We used a machine-learned model to estimate what the named method would give for every value below; these are not calculations or measurements. Some random noise has been added.

ML-HSE06 puts the binding energy (positive if they attract) (between neutral defects) for B on Si's site next to Ru on Si's site in diamond cubic Si (Fd-3m) at about 0.1 eV.
For Ba on Ge's site next to La on Ge's site in zinc-blende SiGe (F-43m, an ordered alloy), we find the ML-HSE06 E_bind (neutral defects, positive means attraction) to be 1.0 eV.
Within the ML-HSE06 approximation, the binding energy E_b for neutral defects (energy cost of separating the pair) for a pair made of a scandium interstitial and aluminum on the germanium site (Scᵢ–Al_Ge) in zinc-blende SiGe (No. 216, ordered alloy phase) takes the value 1.71 eV.
If you need the binding energy of the complex (neutral defects, positive if bound) for Ba on Ge's site next to Ru on Ge's site in zinc-blende SiGe (F-43m, an ordered alloy), ML-HSE06 gives 0.81 eV.
In this work, the complex binding energy (neutral pair from neutral constituents, > 0 is attractive) for Mn on Si's site next to interstitial vanadium in diamond cubic Si (Fd-3m) at the ML-HSE06 level is 2.8 eV.
Property: E_bind (neutral pair from neutral constituents, positive = bound); system: substitutional Mg paired with Ni in an interstitial position in α-Ge; ML-HSE06 value: about 1.6 eV.
In this work, the trap binding energy (last interstitial only, all species neutral, positive if trapped) for the defect in diamond cubic Si made by adding the Sc_i defect to a complex of one vacancy and one C on adjoining lattice sites at the ML-HSE06 level is 4.1 eV.
In the case of the W interstitial next to W at a substitutional site in diamond cubic Si (Fd-3m), the pair binding energy (energy cost of separating the pair) for neutral pair from neutral constituents from ML-HSE06 is about 2.42 eV.
The ML-HSE06 data give the binding energy E_b for neutral pair from neutral constituents (> 0 is attractive) for a Br substitutional neighboring interstitial Mo (Br_Si–Mo_i) in elemental silicon as 1.7 eV.
Evaluating the overall cluster binding energy (all species neutral, positive when more stable than the fully separated parts) for the Si2SbV cluster in α-germanium with ML-HSE06 gives about 1.3 eV.
Our ML-HSE06 estimate of the sequential binding energy (energy with which the preformed neutral cluster holds one further neutral interstitial) for an extra B atom between lattice sites held at a vacancy decorated with two Ga on adjacent substitutional sites in Si is about 5.4 eV.
[ML-HSE06] The attachment energy (one extra neutral interstitial joining a neutral cluster, positive if bound) for one Ta atom in an interstitial position held at the Bi4V cluster in diamond-cubic Ge (Fd-3m) is 1.1 eV.
Here the binding energy (neutral defects, positive if bound) for an In_Ge-Sb_Ge pair in zinc-blende Si0.5Ge0.5 (F-43m, no. 216, chemically ordered alloy) is given by ML-HSE06 as 1.43 eV.
The predicted binding energy (positive if they attract) (between neutral defects) for La on Si's site next to interstitial Ru in zinc-blende SiGe (F-43m, an ordered alloy), using ML-HSE06, is about 2.4 eV.
As for a monovacancy with three Mg substituted in its first shell in Ge with one Ni atom in an interstitial position attached, the attachment energy (one extra neutral interstitial joining a neutral cluster, positive if bound) with ML-HSE06 comes out at about 1.38 eV.
The ML-HSE06 data give the total binding energy (neutral cluster relative to all its separate neutral parts, positive if bound) for the vacancy-centred S3AlV cluster in diamond cubic Si (Fd-3m) as 9.0 eV.
Within the ML-HSE06 approximation, the binding energy (positive if they attract) (between neutral defects) for the Au–La complex (Au_Si–La_Ge) in zinc-blende Si₀.₅Ge₀.₅ (an ordered alloy) takes the value about 1.57 eV.
Property: overall cluster binding energy (all species neutral, positive when more stable than the fully separated parts); system: the vacancy-centred Mg2P2V cluster in germanium; ML-HSE06 value: 5.21 eV.
